BeKH₃ (#12) by ML-r2SCAN meta-GGA → m*_DOS,h 3.3 m_e
BaCo₂Ge₂O₈ (#14) by ML-r2SCAN+U → m*_DOS,h 12 m_e